Output of a DFT surrogate for known or invented materials:

[ML-r²SCAN] amorphous Si0.67Al0.17Y0.16O1.29N0.36 (remark: a learned potential made the glass): static dielectric constant = 8
[ML-HSE06] Y2ScGa3Co18 (space group C2/m): estimated E_gap = 0.0 eV